Properties predicted by machine learning for known or invented materials

Within ML-DFT-r2SCAN, a-Ge₀.₁₈Te₀.₀₅Se₀.₇₇ (remark: a learned potential made the glass) is found to have an ε_s of 8.8.

Within ML-DFT-r2SCAN, a-Si₀.₄₂Al₀.₃₅P₀.₁₇La₀.₀₆O₁.₈₈ (remark: a learned potential made the glass) is found to have an ε_s of 5.77.

Within ML-DFT-r2SCAN, a-Si₀.₂₉Se₀.₃₃S₀.₃₈ (remark: a learned potential made the glass) is found to have an ε_s of 5.07.

Within ML-DFT-r2SCAN, a-Al₀.₃₄Hf₀.₂₉Mg₀.₂₆Y₀.₁₁O₁.₅₁₅ (remark: a learned potential made the glass) is found to have an ε_s of 13.5.

amorphous Ga22Ge28S50 was studied in ML-DFT-r2SCAN (remark: a learned potential made the glass), where its ε_s equals 15.4.

amorphous H41Hf41La18 oxide was studied in ML-DFT-r2SCAN (remark: a learned potential made the glass), where its ε_s equals 17.0.

amorphous Ge18Sn5Se77 was studied in ML-DFT-r2SCAN (remark: a learned potential made the glass), where its ε_s equals 8.7.

a-Sc₀.₈₄Nb₀.₁₆O₁.₆₆ was studied in ML-DFT-r2SCAN (remark: a learned potential made the glass), where its ε_s equals 22.3.

Within ML-DFT-r2SCAN, a-Si₀.₇₆Zr₀.₁₄W₀.₁O₂.₁ (remark: a learned potential made the glass) is found to have an ε_s of 5.34.

a-Si–C–N (71 at.% Si, 22 at.% C and 7 at.% N, mass density 2.227 g cm⁻³) was studied in ML-DFT-r2SCAN (remark: a learned potential made the glass), where its ε_s equals 15.6.

amorphous yttrium silicon oxynitride (Si/(Y+Si) = 0.5, N/(N+O) = 0.74) was studied in ML-DFT-r2SCAN (remark: a learned potential made the glass), where its ε_s equals 15.6.

Within ML-DFT-r2SCAN, a-Hf₀.₆₈Nb₀.₂₈Zr₀.₀₄O₂.₁₄ (remark: a learned potential made the glass) is found to have an ε_s of 20.4.

a-Bi₀.₂₂Ga₀.₀₉S₀.₆₉ was studied in ML-DFT-r2SCAN (remark: a learned potential made the glass), where its ε_s equals 16.5.

a-In₀.₄₈Al₀.₀₅Se₀.₄₇ was studied in ML-DFT-r2SCAN (remark: a learned potential made the glass), where its ε_s equals 20.5.

Within ML-DFT-r2SCAN, a-La₀.₇₉Bi₀.₁₆Zr₀.₀₅O₁.₅₃ (remark: a learned potential made the glass) is found to have an ε_s of 25.8.

amorphous hafnium aluminum oxynitride (Al/(Hf+Al) = 0.06, N/(N+O) = 0.5) was studied in ML-DFT-r2SCAN (remark: a learned potential made the glass), where its ε_s equals 24.3.

Within ML-DFT-r2SCAN, a-Cu₀.₂₄Si₀.₆₅O₀.₀₃H₀.₀₈ (mass density 2.171 g cm⁻³) (remark: a learned potential made the glass) is found to have an ε_s of 15.8.

amorphous Zn46Mg17S37 was studied in ML-DFT-r2SCAN (remark: a learned potential made the glass), where its ε_s equals 12.5.

a-Pb₀.₈₃Zr₀.₁₇O₁.₁₇ was studied in ML-DFT-r2SCAN (remark: a learned potential made the glass), where its ε_s equals 20.4.

amorphous Y82Ta16Al2 oxide was studied in ML-DFT-r2SCAN (remark: a learned potential made the glass), where its ε_s equals 19.3.

amorphous As42Ge20Se38 was studied in ML-DFT-r2SCAN (remark: a learned potential made the glass), where its ε_s equals 12.3.

amorphous Sn40In36Ga24 oxide was studied in ML-DFT-r2SCAN (remark: a learned potential made the glass), where its ε_s equals 14.7.

a-Y₀.₂₅Te₀.₄₅S₀.₃ was studied in ML-DFT-r2SCAN (remark: a learned potential made the glass), where its ε_s equals 23.9.

amorphous Sn66Zn16Hf13Ta5 oxide was studied in ML-DFT-r2SCAN (remark: a learned potential made the glass), where its ε_s equals 15.5.

a-P₀.₄₉N₀.₃₃H₀.₁₈ (mass density 2.816 g cm⁻³) was studied in ML-DFT-r2SCAN (remark: a learned potential made the glass), where its ε_s equals 10.9.

Within ML-DFT-r2SCAN, amorphous (HfO2)0.84(Ga2O3)0.064(SrO)0.096 (remark: a learned potential made the glass) is found to have an ε_s of 17.4.

Within ML-DFT-r2SCAN, amorphous As10S59Se31 (remark: a learned potential made the glass) is found to have an ε_s of 6.21.

Within ML-DFT-r2SCAN, amorphous Zr46Si32P22 oxide (remark: a learned potential made the glass) is found to have an ε_s of 9.7.

amorphous sodium hafnium magnesium oxynitride (Hf/(Na+Hf+Mg) = 0.33, Mg/(Na+Hf+Mg) = 0.22, N/(N+O) = 0.5) was studied in ML-DFT-r2SCAN (remark: a learned potential made the glass), where its ε_s equals 13.6.

a-Zr₀.₄₄Bi₀.₃₂Ti₀.₂₄O₁.₈₄ was studied in ML-DFT-r2SCAN (remark: a learned potential made the glass), where its ε_s equals 26.0.

amorphous Ta68Ti32 oxide was studied in ML-DFT-r2SCAN (remark: a learned potential made the glass), where its ε_s equals 21.8.

Within ML-DFT-r2SCAN, a-Al₀.₅₃Si₀.₂Hf₀.₁₅Ti₀.₁₂O₁.₇₃₅ (remark: a learned potential made the glass) is found to have an ε_s of 10.0.